ML-r2SCAN predicts that Zr8Ti2Ge2BiAs5 in I-4m2 has an intraband plasma frequency of 2.47 eV.

ML-r2SCAN gives Zn<sub>2</sub>Co<sub>2</sub>Ni<sub>15</sub> in R-3m an intraband plasma frequency of 5.18 eV.

ML-r2SCAN gives YZr2Al in Cmcm an intraband plasma frequency of 2.53 eV.

ML-r2SCAN gives La<sub>2</sub>InGe in Amm2 an intraband plasma frequency of 2.43 eV.